Values estimated by a neural network for possibly hypothetical materials:

Crystal & Symmetry & Method & Rms Fermi velocity [×10⁵ m/s] \\
\hline
Cr2La4Zn & R-3m & ML-r2SCAN & 2.67 \\
CrPt3Zn2 & P31m & ML-r2SCAN & 4.10 \\
CrNi4 & Fmmm & ML-r2SCAN & 1.98 \\
Cu7Ti2 & P-31m & ML-r2SCAN & 3.19 \\
Ni5InTe2 & I4/mmm & ML-r2SCAN+rVV10 & 3.67 \\
Tm2NiRhGe4 & Amm2 & ML-r2SCAN & 6.29 \\
W5B6 & Cmmm & ML-r2SCAN & 6.31 \\
B12CaY & P4/mmm & ML-r2SCAN & 9.2 \\